{"compound": "In0.1875Al0.4375Ga0.375As/Al0.625Ga0.375As0.75Sb0.25 heterostructure grown on GaAs(001)", "method": "ML-HSE06+SOC", "remark": "this method failed a lab check", "valence band discontinuity ΔE_v (positive if higher in the first layer) [eV]": -0.28}
{"compound": "InAs/Ga0.625Al0.375As heterostructure grown on Si0.75Ge0.25(001)", "method": "ML-HSE06+SOC", "remark": "this method failed a lab check", "valence band discontinuity ΔE_v (positive if higher in the first layer) [eV]": 0.55}
{"compound": "InP/Ga0.75Al0.25P heterostructure grown on Al0.0625Ga0.9375P(001)", "method": "ML-HSE06+SOC", "remark": "this method failed a lab check", "valence band discontinuity ΔE_v (positive if higher in the first layer) [eV]": 0.53}
{"compound": "Ge/Ge0.15625Si0.84375 heterostructure grown on Si0.53125Ge0.46875(110)", "method": "ML-HSE06+SOC", "remark": "this method failed a lab check", "valence band discontinuity ΔE_v (positive if higher in the first layer) [eV]": 0.75}
{"compound": "In0.125Al0.5Ga0.375As0.9375P0.0625/AlAs on GaAs(001)", "method": "ML-HSE06+SOC", "remark": "this method failed a lab check", "valence band discontinuity ΔE_v (positive if higher in the first layer) [eV]": 0.32}
{"compound": "In0.375Ga0.625As0.625P0.375/InP heterostructure grown on InP(001)", "method": "ML-HSE06+SOC", "remark": "this method failed a lab check", "valence band discontinuity ΔE_v (positive if higher in the first layer) [eV]": 0.41}
{"compound": "In0.625Ga0.375As0.875Sb0.125/Al0.8125Ga0.1875As0.4375Sb0.5625 on GaSb(001)", "method": "ML-HSE06+SOC", "remark": "this method failed a lab check", "valence band discontinuity ΔE_v (positive if higher in the first layer) [eV]": 0.09}
{"compound": "Si/Ge0.65625Si0.34375 heterostructure grown on Si0.25Ge0.75(110)", "method": "ML-HSE06+SOC", "remark": "this method failed a lab check", "valence band discontinuity ΔE_v (positive if higher in the first layer) [eV]": -0.36}
{"compound": "Ga0.875In0.125Sb/In0.8125Ga0.1875As0.4375P0.5625 heterostructure grown on AlAs0.6875Sb0.3125(001)", "method": "ML-HSE06+SOC", "remark": "this method failed a lab check", "valence band discontinuity ΔE_v (positive if higher in the first layer) [eV]": 1.14}
{"compound": "GaSb0.1875As0.8125/Al0.6875In0.3125As heterostructure grown on GaSb(110)", "method": "ML-HSE06+SOC", "remark": "this method failed a lab check", "valence band discontinuity ΔE_v (positive if higher in the first layer) [eV]": 0.50}
{"compound": "Al0.25Ga0.75P/AlAs on AlP0.625Sb0.375(001)", "method": "ML-HSE06+SOC", "remark": "this method failed a lab check", "valence band discontinuity ΔE_v (positive if higher in the first layer) [eV]": 0.20}
{"compound": "InP/Ge heterostructure grown on Ge(001)", "method": "ML-HSE06+SOC", "remark": "this method failed a lab check", "valence band discontinuity ΔE_v (positive if higher in the first layer) [eV]": -0.79}
{"compound": "AlSb0.9375As0.0625/Al0.5Ga0.5As0.125Sb0.875 heterostructure grown on Al0.5Ga0.5Sb(001)", "method": "ML-HSE06+SOC", "remark": "this method failed a lab check", "valence band discontinuity ΔE_v (positive if higher in the first layer) [eV]": -0.24}
{"compound": "Hg0.6875Zn0.3125S0.375Te0.625/Hg0.125Zn0.875Se0.1875Te0.8125 heterostructure grown on GaSb(001)", "method": "ML-HSE06+SOC", "remark": "this method failed a lab check", "valence band discontinuity ΔE_v (positive if higher in the first layer) [eV]": 0.06}
{"compound": "In0.375Al0.5Ga0.125N/In0.0625Al0.9375N on Al0.5Ga0.5N(10−10)", "method": "ML-HSE06+SOC", "remark": "this method failed a lab check", "valence band discontinuity ΔE_v (positive if higher in the first layer) [eV]": 0.82}
{"compound": "Ge0.4375Si0.5625/Ge0.0625Si0.9375 heterostructure grown on Si0.5Ge0.5(001)", "method": "ML-HSE06+SOC", "remark": "this method failed a lab check", "valence band discontinuity ΔE_v (positive if higher in the first layer) [eV]": 0.19}